| compound | symmetry | functional | remark | net magnetic moment μ [Bohr magnetons per atom] |
|---|---|---|---|---|
| Yb2Be2Ga9Co7 | P21/c | ML-r²SCAN | - | 0.001 |
| BiAg16Al7B8O32 | I-4, no. 82 | ML-HSE06 | - | 0.000 |
| Zr2ReAl3 | Pmm2, no. 25 | ML-r²SCAN | - | 0.000 |
| Nd5Ir3 | I4/mcm, no. 140 | ML-r²SCAN | 4f moments left out | 0.001 |
| Ga9Al7O24 | R3, no. 146 | ML-r²SCAN | - | 0.000 |
| Al8Cd2Cu3Ni3Au21 | Fddd, no. 70 | ML-r²SCAN | - | 0.001 |
| Zn2N | P21212, no. 18 | ML-r²SCAN | - | 0.000 |
| HfFePtZn | F-43m | ML-r²SCAN | - | 0.000 |